Machine-learning estimates (not calculations)

ML-HSE06 + SOC run on In₀.₄₃₇₅Al₀.₄₃₇₅Ga₀.₁₂₅As/InAs heterojunction (substrate: MgS₀.₃₁₂₅Se₀.₆₈₇₅(001)) (remark: this method failed a lab check) finished: valence band offset Ev(In₀.₄₃₇₅Al₀.₄₃₇₅Ga₀.₁₂₅As) − Ev(InAs) = -0.41 eV
ML-r²SCAN run on Zr₅Te₄/GaN(0001) finished: specific interfacial energy = 0.60 J m⁻²
ML-HSE06 run on tetragonal MgZnF₄ [No. 137] finished: high-frequency dielectric constant ε∞ = 2.09
an ML model of a learned potential run on amorphous Sb53Ta47 oxynitride with 8% N finished: density = 5.84 g/cm³
ML-r2SCAN+rVV10 run on monolayer antimonene on Fe(100) finished: unrelaxed work of separation W_sep = 2.68 J m⁻²
ML-r2SCAN with HSE06 band edges run on hexagonal Mg₂W₃O₈ [No. 186], Li substituting for Mg (remark: further charges may be stable) finished: (0/-) acceptor level above the valence band = 0.96 eV
ML-r²SCAN run on a-Si₁₇.₅Y₁₄.₉Sc₄.₈O₅₉.₇N₃.₁ (remark: a learned potential made the glass) finished: predicted band gap (tail states included) = 4.10 eV
ML-r²SCAN run on amorphous H30Si45Co18N7 at 2.214 g/cm³ (remark: a learned potential made the glass) finished: εs = 13.8
an ML model of a learned potential run on amorphous silicon magnesium titanium aluminum oxide (Si₀.₆₈Mg₀.₂₁Ti₀.₀₇Al₀.₀₄O₁.₇₇) finished: density = 2.39 g/cm³
ML-r²SCAN run on Al2(TeO4)3 [R-3c] finished: static dielectric constant κ = 8.4
ML-r²SCAN run on Mn in Al at 400 K finished: GB segregation free energy = -0.10 eV
ML-RPBE run on MnSn(BO3)2 [R-3], (11-23) surface finished: OOH adsorption energy (RPBE) = 3.72 eV
ML-r²SCAN run on hexagonal AuZn [No. 194] finished: orientation-averaged linear expansion coefficient α(300 K) = 18.8 ×10⁻⁶ K⁻¹
ML-r²SCAN run on ScCo2B2 [Imm2], (100) surface finished: electron work function = 4.15 eV
ML-r²SCAN run on Ba solute in Pd at 400 K finished: GB segregation free energy = -1.51 eV
ML-r²SCAN run on hexagonal W₃Re₂Ge₄ [No. 194], neutral vacancy on the Ge sublattice, Ge-rich finished: formation energy E_f = 0.82 eV
ML-r2SCAN+rVV10 with HSE06 band edges run on Cmcm TiSi2(010) on C2/c SrSiO3(100), fit 2 (remark: this method failed a lab check) finished: barrier height ΦBn = 1.46 eV
ML-r²SCAN run on rhombohedral BaCoAgZn [No. 160] finished: ħω_p = 3.37 eV
ML-HSE06 run on orthorhombic YAlN₂ [No. 26] finished: predicted bandgap energy = 2.76 eV
an ML model of a dielectric-dependent hybrid + SOC run on K₀.₅Ag₀.₅Ta₀.₇₅Nb₀.₂₅O₃/Ba₀.₅Pb₀.₅Zr₀.₅Ge₀.₅O₃ heterojunction (substrate: LaSc₀.₇₅In₀.₂₅O₃(001)) (remark: this method failed a lab check) finished: valence band offset Ev(K₀.₅Ag₀.₅Ta₀.₇₅Nb₀.₂₅O₃) − Ev(Ba₀.₅Pb₀.₅Zr₀.₅Ge₀.₅O₃) = -0.25 eV
ML-RPBE run on trigonal ZnNi₁₂Ir₈Ru₃ [No. 149], (101̄0) face finished: RPBE ΔE_ads(*N) = -0.44 eV
ML-HSE06 run on triclinic Ga₇AlO₁₂ [No. 2], Si substituting for Al (remark: further charges may be stable) finished: (+/0) donor level above the valence band = 4.40 eV
ML-r2SCAN with HSE06 band edges run on monoclinic NaSi₂P₃ [No. 9], vacancy on the Na sublattice, in the growth that favours it most (remark: further charges may be stable) finished: E_form (EF at midgap) = 0.75 eV
ML-r2SCAN with HSE06 band edges run on RhSn2 on AlN(000-1) (remark: this method failed a lab check) finished: barrier height ΦBn = 3.27 eV